Wherever a method is named below, the value is a machine-learned estimate of what it would give, not a calculation or measurement. Some random noise has been added.

In estimated HSE06, the cluster binding energy (isolated neutral vacancy and dopants minus the neutral cluster) associated with a vacancy decorated with one Sn and three Se on adjacent substitutional sites in Si (Fd-3m) is about 8.2 eV.
What does estimated HSE06 give for the defect binding energy (pair and separate parts all uncharged, positive means bound) of the nearest-neighbour pair of a single Ge vacancy and Br substituting for Si in SiGe? 2.56 eV.
The short answer is that the estimated HSE06 pair binding energy (energy of the isolated neutral defects minus that of the neutral pair) for the 1NN complex of Ga substituting for Si with Al at an interstitial site in SiGe, ordered as zinc blende (the real alloy is random) is about 1.3 eV.
As for a dopant-vacancy complex of composition P2Zn2V in silicon, the full dissociation energy (cost of separating the cluster into a vacancy and individual dopants, all neutral) with estimated HSE06 comes out at 7.0 eV.
Evaluating the association energy (energy released on pairing, with all species neutral) for SiGe with Ga on the Si sublattice sitting right next to one Mn atom in place of a host Si atom with estimated HSE06 gives 0.60 eV.
Estimated HSE06 predicts the neutral complex binding energy for As at a site normally held by Ge next to W on the Ge sublattice in SiGe to be 1.16 eV.
For a system consisting of a single Hf interstitial next to interstitial Mn in SiGe (F-43m), the estimated HSE06 neutral binding energy (referenced to the two isolated neutral defects, positive if pairing is favoured) is 1.60 eV.
Estimated HSE06 | the complex formed when an interstitial Li atom joins the BiV complex in germanium (remark: all defects neutral) | incremental interstitial binding energy | 1.3 eV
Going by estimated HSE06, the trapping energy (energy released when the neutral cluster binds one more neutral interstitial) for Ge (Fd-3m) containing one Ru atom in an interstitial position attached to the vacancy-centred As2V cluster should be about 3.0 eV.
